Estimates, from a fitted model

Columns: ML-estimated specific electrical resistance [μΩ-cm]; ML-estimated hardness [GPa]; ML-estimated atomic volume [Å³]; ML-estimated Young modulus [gigapascals]
P63/mmc BaZn2 = 85 1.79 27 28.7
GaGd2Si3 = 79 5.4 19.6 131
SiTi3 = 106 11.5 15.9 185
FeNdSb2 = 154 3.02 23 98
CsEuFe4P4 = 143 6.1 18.5 112
AuNNd2 = 94 4.20 21 97
CCo2Ge2Pr (I4/mmm, tetragonal) = 66 7.0 14.8 183
Ca3Ir4Pb13 = 96 2.11 25 60